ML estimates for possibly hypothetical materials.

[ML-HSE06] N2O2Ti3 (space group R-3m): enthalpy of formation = -2.34 eV/atom